Machine-learning estimates, not calculations

According to surrogate r²SCAN+rVV10, a film of ruthenium(0001) (P6_3/mmc) on tungsten disilicide (110) (I4/mmm) has an ideal work of separation of 5.24 J m⁻².